tetragonal TaGeAu₂ in P4mm by ML-r2SCAN → ħω_p 4.61 eV